Throughout this document, values are a machine-learned model's estimates of what the named functional would produce, not calculations or measurements. Some random noise has been added.

With exchange and correlation described by surrogate HSE06, the pair binding energy (neutral charge states, negative if unbound) for an extra Sc atom between lattice sites adjacent to Na on the Ga sublattice in zinc-blende GaSb is 2.23 eV.
Surrogate HSE06 | a single Ag atom replacing In as a nearest neighbour of a single Cd atom replacing In in zinc-blende InP (remark: all defects neutral) | defect-pair binding energy | about 0.46 eV
As for BeO (P63mc) containing substitutional As on the Be site and a single S interstitial as nearest neighbours, the pair binding energy (energy of the isolated neutral defects minus that of the neutral pair) with surrogate HSE06 comes out at 5.5 eV.
Within the surrogate HSE06 approximation, the pair stabilization energy (energy saved by combining two neutral defects into a neutral complex) for the first-neighbour pair formed by Hf occupying one Al site and the Sb_As substitutional defect in zinc-blende AlAs takes the value about 0.53 eV.
Modelling one Sb atom in place of a host O atom with Te at a site normally held by O as its nearest neighbour in SnO2 (remark: all defects neutral) with surrogate HSE06, one finds that the defect-defect binding energy is 0.9 eV.
For a system consisting of the nearest-neighbour configuration of one H atom in an interstitial position and the In-on-Mo substitution in bulk 2H-MoS2 (remark: all defects neutral), the surrogate HSE06 pair binding energy is about 1.6 eV.
Q: What is the surrogate HSE06 pair stabilization energy (energy saved by combining two neutral defects into a neutral complex) for wurtzite ZnO containing one Ti atom in place of a host Zn atom and the Na_i defect as nearest neighbours? A: about 0.4 eV.
The surrogate HSE06 result for the neutral-state binding energy of the nearest-neighbour configuration of Ti on the Sc sublattice and substitutional vanadium on the Sc site in Sc2O3 (Ia-3) is about 0.72 eV.
If you need the neutral-pair binding energy (positive when the pair is more stable than its separate neutral parts) for Ta substituting for Ga with a vacancy left by a missing As atom as its nearest neighbour in GaAs, surrogate HSE06 gives 1.42 eV.
As for the first-neighbour pair formed by an interstitial B atom and the C_O substitutional defect in wurtzite ZnO, the pair binding energy (neutral charge states, negative if unbound) with surrogate HSE06 comes out at 4.0 eV.
For a system consisting of Te on the O sublattice in the first coordination shell of one Cd atom in place of a host Ga atom in InGaZnO4 (P2/m), the surrogate HSE06 association energy (energy released on pairing, with all species neutral) is about 0.88 eV.
